Calculated results with some random noise added

[approximate HSE06] monoclinic HfO2, complex of a Sc_Hf substitution and Sc at a Hf site: charge-conserving binding energy for Sc_Hf(0) + Sc_Hf(0) → Sc_Hf–Sc_Hf(0) = 1.6 eV
[approximate HSE06] 3C-SiC, N atom occupying a C site paired with an O_C substitution: transition level below conduction band (+3/+2) = 0.38 eV
[approximate HSE06] monoclinic Ga2O3, carbon in place of one oxygen atom paired with a vacancy on the oxygen site: position of the 0/-2 level above the VBM = 3.81 eV